{"formula": "SrMgF4", "sg": "I41/a", "xc": "ML-r2SCAN", "remark": "without LO-TO splitting", "highest zone-center phonon frequency [cm⁻¹]": 511}
{"formula": "C₅H₆N₄OS", "sg": "C2/c", "xc": "ML-r²SCAN+rVV10", "remark": "without LO-TO splitting", "highest zone-center phonon frequency [cm⁻¹]": 3338}